Surrogate-model predictions

## silicon, Cr_i interstitial beside Nb in place of one Si atom
surrogate HSE06 results
remark: shallow levels aren't counted
ε(+2/+1) above the valence band maximum: 0.25 eV

## monoclinic HfO2, I at a site normally held by O directly beside substitutional Mn on the Hf site
ML-predicted HSE06 results
remark: shallow levels aren't counted
location of ε(+6/+4) above the valence band edge: 0.5 eV

## m-ZrO2, As_Zr-As_Zr complex
estimated HSE06 results
remark: shallow levels aren't counted
transition level above valence band (-4/-6): 5.06 eV